Formula	Space group	Case	Functional	Work function [eV]
cubic Ag2 Hf1 N1 Ti1	F-43m	(100)-oriented surface	ML-r²SCAN	3.74